Approximate values from a learned model for real and hypothetical materials.

Zr18BN13 (space group P1, no. 1) by ML-DFT (PBEsol) → predicted bandgap energy 0.00 eV
Rb2Ta5O9 (space group P4/mmm, no. 123) by ML-r2SCAN meta-GGA → predicted bandgap energy 0.00 eV
Rb6Pu9Ti2Zn3Cu2O41 (space group P1, no. 1) by ML-r2SCAN meta-GGA → predicted bandgap energy 0.59 eV
Nb8Sn2Ge (space group C2/m, no. 12) by ML-r2SCAN meta-GGA → predicted bandgap energy 0.00 eV